Output of a DFT surrogate for known or invented materials.

We ran ML-HSE06+D3 on N2Se2TeCl (Pbca) and found that its estimated Eg (direct) is 1.64 eV.
When LiFeTe₂ (I-42d) is calculated with ML-HSE06, the estimated Eg (direct) is 1.87 eV.